At the ML model of a calculation of effective masses (r²SCAN on HSE06's structure, without spin-orbit coupling) level, ZnSnN2 (zinc tin nitride) (space group P3m1, #156) shows a mean hole effective mass mh* of 1.05 m0. According to ML-r2SCAN, KRbReH9 (space group Pnma) has an effective mass of holes of 11.4 m0. According to ML-r²SCAN+rVV10, Y4O4NF (space group P-3m1, #164) has an effective mass of holes of 2.40 m0. According to ML-r²SCAN+U, H2TiF4 (space group P2_1/c, #14) has an effective mass of holes of 15.2 m0. At the ML-r2SCAN level, PaBa2Rb3O6 (space group Cmc2_1, #36) shows an effective mass of holes of 3.5 m0. At the ML-r²SCAN+U+rVV10 level, MnRb2Cl5 (space group Fmm2, #42) shows an effective mass of holes of 2.88 m0. At the ML-r²SCAN, averaged at 300 K, over all directions level, CrAlSc2S6 (space group R3, #146) shows a mean hole effective mass mh* of 1.36 m0. At the ML-r2SCAN level, CdCs2H4 (space group Pnma, #62) shows an effective mass of holes of 2.23 m0. At the ML-r2SCAN level, Bi2InO4F (space group P2/m) shows an effective mass of holes of 1.45 m0. According to ML-r²SCAN+rVV10, PbK2Se2 (space group P2_1/c, #14) has an effective mass of holes of 1.96 m0. According to ML-r2SCAN, Sn2Ga2Ti2Lu3O12 (space group P-1, #2) has an effective mass of holes of 6.3 m0. At the ML-r²SCAN+rVV10 level, MnSb2Se4 (space group P2_1/c, #14) shows an effective mass of holes of 1.25 m0.